formula  space group  functional  strongest infrared line's intensity [km/mol]
B10N4O9  No. 189  ML-r2SCAN+U  8897